A fitted model's guesses for materials that may not exist:

We ran ML-r2SCAN+rVV10 with HSE06 band edges on the Zn(0001)–1L-WSSe (S side down) interface (remark: this method failed a lab check) and found that its electron barrier is 0.4 eV.
When the YAu3Sn2 (0 0 1) surface (C2/m) is calculated with ML-r2SCAN, the surface energy is 0.7 J/m2.
When a B1 NaI(100)/tetragonal HfO2(001) stack is calculated with ML-r2SCAN+rVV10 (remark: this method failed a lab check), the work of separation is 0.4 J/m².
We ran ML-r2SCAN on Na3CdTbMo4O16 (P-1) and found that its formation energy is -2.4 eV/atom.
We ran ML-r2SCAN with HSE06 band edges on Al_Sr in SrAl2O4 (Pna21) (Δμ at the growth limit of lowest defect ΔH_f) (remark: further charges may be stable) and found that its formation energy with Fermi level in mid gap is 1.5 eV.
We ran ML-r2SCAN on LaY7Sn16 (Pma2) and found that its formation energy is -0.6 eV/atom.
We ran ML-r2SCAN on Tb2V6Bi2O21 (Pnma) (remark: 4f levels left out) and found that its predicted band gap is 3.1 eV.
When TiNb2Ir9 (P4/mmm) is calculated with ML-r2SCAN, the plasma frequency is 5.3 eV.